Approximate values from a learned model for known or invented materials (not simulated directly).

- junction between CdSe0.75Te0.25 and Hg0.4375Zn0.0625Mg0.5Se0.3125Te0.6875 (substrate: GaSb(001)): ML-HSE06 + spin-orbit coupling (remark: this method failed a lab check) valence band offset (first layer relative to the second layer) -0.25 eV
- As6BiK3Se12 (space group P-3), interstitial hydrogen, growth conditions giving the lowest defect formation energy: ML-r2SCAN+rVV10 with HSE06 band edges (remark: further charges may be stable) midgap formation energy 1.26 eV
- amorphous Y0.81Si0.09B0.1: ML-r2SCAN (remark: a learned potential made the glass) gravimetric density 4.42 g/cm3
- Bi2Mg2Sr (space group P-3m1), europium-on-strontium substitution: ML-HSE06 (remark: further charges may be stable) (0/1+) charge transition level above the VBM 0.01 eV
- Mg (0001) (P6_3/mmc) deposited on Sr3Ti2O7 (001) (I4/mmm): ML-r2SCAN+rVV10 with HSE06 band edges (remark: this method failed a lab check) Schottky barrier height for electrons 0.13 eV
- RuAl (100) (Pm-3m) deposited on SrTiO3 (100) (Pm-3m): ML-r2SCAN+rVV10 with HSE06 band edges (remark: this method failed a lab check) Schottky barrier height for electrons 0.67 eV
- amorphous As93Sr7 oxynitride with 7% N: ML-r2SCAN (remark: a learned potential made the glass) formation energy -1.78 eV/atom
- junction between In0.0625Ga0.9375N and In0.1875Al0.5Ga0.3125N (substrate: Al0.1875Ga0.8125N(0001)): ML-HSE06 + spin-orbit coupling (remark: this method failed a lab check) valence band offset (first layer relative to the second layer) 0.20 eV
- Al3O14Si2Sr3V(10-10) surface (space group P321): ML-r2SCAN+U+rVV10 valence band maximum below the vacuum level 6.25 eV
- Pt3Te2 (space group R-3m), (10-11) surface: ML-r2SCAN work function φ 4.74 eV
- BiS6Se6Tb7 (space group P2_1/m): ML-r2SCAN+rVV10 me* 0.81 m_0
- Hf5Si3/Si (111) stack, with Pd segregation: ML-r2SCAN with HSE06 band edges (remark: this method failed a lab check) Schottky barrier height for electrons 0.49 eV
- junction between CdS and Al0.375Ga0.625As0.75P0.25 (substrate: GaAs(001)): ML-HSE06 + spin-orbit coupling (remark: this method failed a lab check) conduction band offset (second layer relative to the first layer) 1.01 eV
- MoSe2 monolayer/MoSi2 (110): ML-r2SCAN+rVV10 with HSE06 band edges (remark: this method failed a lab check) Schottky barrier height for electrons 0.55 eV
- junction between MgSe0.75Te0.25 and ZnTe (substrate: GaSb(110)): ML-HSE06 + spin-orbit coupling (remark: this method failed a lab check) valence band offset (first layer relative to the second layer) -1.25 eV
- RuO2/AlN (000-1) stack: ML-r2SCAN with HSE06 band edges (remark: this method failed a lab check) Schottky barrier height for electrons 4.11 eV
- Ni2B/AlAs (001) stack: ML-r2SCAN interface energy 1.36 J m⁻²
- CaCu2O2 (space group P4_12_12): ML-r2SCAN+U incompressibility 93 GPa
- WSi2N4 monolayer/Pb (111): ML-r2SCAN+rVV10 unrelaxed W_sep 0.31 J m⁻²
- GeLaOPd (space group P4/nmm): ML-PBEsol+U (remark: without LO-TO splitting) maximum zone-center phonon frequency (no LO-TO splitting) 406 cm⁻¹
- Ti3Ir on c-BN(001): ML-r2SCAN interface energy 2.20 J m⁻²
- AgBMnS9Tl4 (space group Fmm2): ML-r2SCAN+rVV10 ΔHf -0.38 eV/atom
- AuCu gate on a-HfO2, interfacial oxygen 4.5 nm⁻²: ML-r2SCAN (remark: a learned potential made the glass) rigid work of separation 2.76 J m⁻²
- Bi3Pt on amorphous HfSiO4: ML-r2SCAN (remark: a learned potential made the glass; this method failed a lab check) WF_eff 4.40 eV
- Cu4Si4YZr (space group P4/mmm): ML-r2SCAN ΔHf -0.55 eV/atom
- Lu2O7Si2 (space group R-3m): ML-r2SCAN shear modulus G 78 GPa
- As3K2P4Pd9Zn3(001) surface (space group P2_1/m): ML-r2SCAN+rVV10 work function φ 2.70 eV
- amorphous La0.92Ti0.08O1.54: ML-r2SCAN+rVV10 (remark: a learned potential made the glass) gravimetric density 6.10 g/cm3
- amorphous Si0.78B0.12Zr0.1O1.94: ML-r2SCAN (remark: a learned potential made the glass) static relative permittivity εr 4.47
- Ni/ZnTe (110) stack: ML-r2SCAN interface energy 1.33 J m⁻²
- AlN (10-10) (P6_3mc)/ZnWO4 (010) (P2/c) junction: ML-r2SCAN+rVV10 (remark: this method failed a lab check) interfacial work of separation 1.92 J m⁻²
- Sc5Sn2As (space group I4/mcm), (101) surface: ML-PBEsol surface energy σ 1.22 J m⁻²